A fitted model's guesses for possibly hypothetical materials (not first-principles results)

According to ML-HSE06 + spin-orbit coupling, In0.1875Ga0.8125As0.5Sb0.5/Zn0.75Cd0.25Se on GaAs(001) (remark: this method failed a lab check) has an electron barrier from the first layer into the second of -0.2 eV.

At the ML-DFT-r2SCAN level, AlGaAs2(001) covered by ZrRu shows an interface energy of 0.8 J/m².